Estimates, from a fitted model

# ML-estimated bulk modulus [GPa]; ML-estimated Debye temperature [K]; ML-estimated formation enthalpy [eV/atom]; ML-estimated thermal conductivity [W/(m K)]
LaTaRuO6: 140 372 -2.7 2.89
Zr<sub>2</sub>Te<sub>5</sub>: 36 191 -0.9 7.3
Tl<sub>3</sub>PO<sub>4</sub> (thallium(I) phosphate): 20 148 -1.6 1.18
La<sub>2</sub>Zr<sub>3</sub>Si<sub>2</sub>Te<sub>6</sub>O<sub>31</sub>: 90 400 -2.3 2.01
Fe0.51Mn0.49: 140 446 -0.03 27.1
hexagonal Hf<sub>2</sub>Zr (P6<sub>3</sub>/mmc): 100 240 -0.07 22.2
EuTeO<sub>4</sub>: 110 349 -2.3 3.24
AlSb<sub>0.8</sub>Te<sub>0.2</sub>: 55 273 -0.30 14.8
PRe<sub>2</sub>O<sub>9</sub>: 32 266 -1.8 4.24
AlCu<sub>4</sub>La: 90 298 -0.27 21.6
ZrSe5: 26 166 -0.77 2.14
GdPt<sub>3</sub>B: 180 265 -0.9 21.9
CaMoSe4: 38 189 -0.9 1.70
Ba<sub>5</sub>MnN<sub>5</sub>: 42 198 -0.8 1.36
TiGeO: 150 497 -1.8 10.5
Rb2Ca(GeO3)2: 61 354 -2.3 1.86